Estimates, from a fitted model

# ML-estimated band gap [eV]; ML-estimated polycrystalline bulk modulus [GPa]; ML-estimated highest phonon frequency [cm^-1]; ML-estimated thermal expansion coefficient α [ppm/K]; ML-estimated enthalpy of formation [eV/atom]
NaGdCdSe3, 2.52, 38.9, 209, 15, -1.5
Mn15Si24.7Ge1.3, 0.74, 153, 491, 11, -0.28
Y4GaAsS9, 2.23, 67, 411, 12, -1.7
Te0.92PbO0.08, 0.34, 41.8, 53.3, 21, -0.39
trigonal BaCu2Ge0.2Sn0.8Se4 (P3_1, No. 144), 1.64, 44.6, 265, 13, -0.8
Ge0.1Sn0.9Se, 0.84, 34.4, 192, 16, -0.43
Au2Ca0.5Cd0.5S4 (gold calcium cadmium sulfide), 1.33, 55, 392, 13, -0.43
Cu10Hg2Sb1.6Bi2.4S13, 1.13, 51, 353, 11, -0.29
Si1.9Ge0.1CsGaS6, 3.56, 24.5, 610, 15, -1.1
Nd2Sn0.15O2.85 (neodymium tin oxide), 4.30, 133, 537, 11, -3.6
orthorhombic Sn0.96Ge0.04Se (Pnma, No. 62), 0.87, 33.1, 185, 16, -0.44
tetragonal Tb0.08Dy0.92VO4 (terbium dysprosium vanadium oxide) (I4_1/amd, No. 141), 3.68, 131, 890, 4.6, -3.2
ZrPCl, 1.40, 32.0, 373, 15, -1.7
Ba1.812H2.618Br0.97Cl0.03, 3.08, 28.8, 909, 21, -1.2
Sb0.91Na0.09FeO3, 2.02, 137, 725, 8, -1.6
Ho2(WO4)3, 3.94, 73, 975, 6.7, -2.8
Cs2P2PdS6, 2.13, 13.4, 637, 26, -0.8
Si0.6Ge0.4O2 (P3221), 7.31, 43.3, 1105, 10, -2.7
AlSc25O39 (aluminum scandium oxide), 6.19, 188, 716, 9, -3.9
Al4PbO7 (aluminum lead oxide), 5.02, 88, 959, 5.1, -3.0
Ba3Si0.97Ge0.03Sb2Se8, 1.38, 30.8, 435, 17, -1.2
NaMgB3O6, 6.25, 61, 1539, 15, -2.7
Ce0.01Y0.99PO4, 8.55, 146, 1060, 5.8, -3.4
TiTl8Se6 (titanium thallium selenide), 0.80, 23.9, 235, 20, -0.51
Rb9In13S24 (rubidium indium sulfide), 2.99, 24.4, 358, 19, -1.1
Cs1.84Rb0.16KGdBr6, 4.71, 15.0, 190, 31, -2.2
Sr0.75Eu0.25Fe2As2 (strontium europium iron arsenide), 0.30, 62, 284, 17, -0.62
LiBeAsO4, 5.94, 76, 937, 11, -2.2
PbSbSe2Br, 1.39, 30.5, 203, 20, -0.49
Rb2TiCu2O0.8S3.2, 2.21, 36.5, 535, 21, -1.3
K2TaRbTe4 (potassium tantalum rubidium telluride), 1.81, 12.4, 238, 34, -0.9
SnCl4, 4.64, 8.1, 402, 29, -1.1